Estimated by a model fitted to DFT

{"compound": "monoclinic HfO2", "space_group": "P21/c", "system": "nearest-neighbour pair of the I-on-O substitution and the Sn-on-Hf substitution", "method": "ML-HSE06", "fixed-charge binding energy for I_O(+1) + Sn_Hf(0) → I_O–Sn_Hf(+1) [eV]": 0.59}
{"compound": "4H-SiC", "system": "complex of substitutional Al on the C site and the Fe_i defect at nearest-neighbour separation", "method": "ML-HSE06", "binding energy (attraction positive) for Al_C(-1) + Fe_i(0) → Al_C–Fe_i(-1) [eV]": 0.38}
{"compound": "β-Ga2O3", "system": "nearest-neighbor pair of titanium on the gallium site and phosphorus in place of one gallium atom", "method": "ML-estimated HSE06", "binding energy (positive if they attract) (P_Ga(0) + Ti_Ga(0) → P_Ga–Ti_Ga(0)) [eV]": 0.11}
{"compound": "InGaZnO4", "space_group": "P2/m", "system": "O_Ga-Sc_Zn complex, an ordered alloy", "method": "ML-HSE06", "binding energy when E_F lies at the conduction band's bottom [eV]": 0.92}